Rough figures, taken from calculations and perturbed at random.

The approximate DFT-r2SCAN data give the energy of segregation to the interface from within GaAs for O in place of As at the interface of In0.25Ga0.75As on GaAs(001) (0.78×10¹⁴ per cm²) as about -0.43 eV.
The approximate r2SCAN+rVV10 with HSE06 band edges n-type Schottky barrier for the GaN(11−20) (wurtzite type)–Cu3Au(111) interface is 1.55 eV.
With exchange and correlation described by approximate DFT-r2SCAN, the association energy ((Mg(In)–Va(In))²⁺ from Mg(In)⁰ + Va(In)²⁺, positive means attraction) for the (Mg(In) + Va(In)) complex in bixbyite In2O3 (remark: Mg_In–v_In(+2) can rearrange into a lower defect; the host may rearrange around Mg_In–v_In(+2); v_In(+2) can rearrange into a lower defect; the host may rearrange around v_In(+2)) is about 1.28 eV.
The approximate DFT-r2SCAN data give the ΔEm for 3D migration for diffusion of Ga-site Si via Ga vacancies in zinc-blende GaSb (F-43m, q=-2) as about 1.68 eV.
We report the approximate DFT-r2SCAN dopant segregation energy (interface minus Si bulk) for interstitial Cl at the Si0.5Ge0.5/Si(001) interface (0.84×10¹⁴/cm²) (remark: the alloy is an ordered stand-in) as -0.1 eV.
Approximate DFT-r2SCAN E_bind of the vacancy-impurity complex (attractive if > 0) for Al migration by the vacancy mechanism in W (Im-3m, bcc, on W's site, paired with a vacancy of W): 0.28 eV.
Note on diffusion of O-site Cl via O vacancies in corundum Al2O3 (R-3c, q=+1) (remark: At the highest saddle the closed shell isn't the lowest electronic state): E_mig within the (0 0 1) plane with approximate DFT-r2SCAN is about 5.1 eV.
The entry for Sn substituting for Si on the film side of the interface between Si and amorphous Ti0.50Si0.50 (sample 14, site 3, coordinated by 7 Ti and 3 Si) records the approximate r2SCAN (VASP, relaxed, force limit: 0.01, spin orbit: False) electron barrier height shift as about 0.14 eV.
The approximate DFT-r2SCAN prediction for the band alignment shift δ(E_Ge − E_Si) of substitutional Sn on Ge or Si sites at the Ge/Si(110) interface (1.59×10¹⁴/cm²) is about 0.01 eV.
Approximate DFT-r2SCAN | W diffusing interstitially in bixbyite In2O3 (Ia-3, q=+6) (remark: r2SCAN's barrier changed by -1.14 eV from the smaller supercell to the larger, so it may not be converged in the cell's size; In r2SCAN a form with the displaced host atom further from the guest, or the host further rearranged, lies up to 1.2 eV below the lowest compact form) | ΔEm for 3D migration | 2.2 eV
In the case of the CaSnO3–SrHf0.5Ti0.5O3 heterointerface, (001) orientation, at the in-plane lattice constant of SrHf0.5Ti0.5O3 (remark: this method failed a lab check: barrier for electrons), the conduction-band offset (second layer minus the first layer) from approximate dielectric-dependent hybrid + SOC is 0.4 eV.
Applied to the (B(Si) + Va(O)) complex in sinoite (Si2N2O), approximate DFT-HSE06 gives the transition level ε(0/1-) measured from the VBM as about 4.02 eV.
When LaOCl on BiITe (remark: this method failed a lab check: barrier for holes) is treated with approximate r2SCAN+rVV10 with HSE06 band edges, the valence-band offset (bottom layer minus the top layer) is about 2.01 eV.
With the approximate r2SCAN+rVV10 with HSE06 band edges functional, the valence-band offset (bottom layer minus the top layer) for PtTeSe on ZrSSe (remark: this method failed a lab check: barrier for holes) works out to about -0.8 eV.
Our approximate DFT-r2SCAN estimate of the dopant segregation energy (interface minus Ge bulk) for As in place of Ge or Si at the interface of Si0.5Ge0.5 on Ge(001) (0.78×10¹⁴ per cm²) (remark: the alloy is an ordered stand-in) is about -0.11 eV.
Question: For the Bi-on-As substitutional defect at the interface of Al0.25Ga0.75As on (001)-oriented GaAs (1.56×10¹⁴/cm²), what is the dopant energy in bulk Al0.25Ga0.75As relative to bulk GaAs in approximate DFT-HSE06? Answer: 0.2 eV.
Approximate r2SCAN+rVV10 with HSE06 band edges puts the conduction-band offset (top layer minus the bottom layer) for SnSb2Te4/Bi2Te2S bilayer (remark: unreliable, as it has next to no gap) at about 0.88 eV.
The approximate r2SCAN with HSE06 band edges number for the n-type Schottky barrier of ScSi on Si(110), with segregated In (remark: this method failed its lab check) is 0.9 eV.
